ML-r2SCAN predicts that trigonal MnSe2 (P-3m1, #164) has a resistivity ρ at 300 K of 68 μΩ·cm.

ML-r2SCAN gives monoclinic Ni8GeAs2 (C2/m, #12) a resistivity ρ at 300 K of 23.4 μΩ·cm.

ML-r2SCAN gives hexagonal CuN (P6_3/mmc, #194) a resistivity ρ at 300 K of 19.9 μΩ·cm.

ML-PBEsol+SOC gives ZrTiMn4 (F-43m) a resistivity ρ at 300 K of 76 μΩ·cm.